Estimated by a model fitted to DFT

With estimated DFT (r2SCAN), we obtain for diffusion of Al-site Be via Al vacancies in fcc Al a migration barrier of 0.99 eV.

Calculations on P incorporated on the Si sublattice neighboring an interstitial Cu atom in quartz (SiO2) in #154 with ML-estimated hybrid DFT (HSE06) yield a binding energy of the complex for neutral pair from neutral constituents (isolated defects minus complex) of 3.88 eV.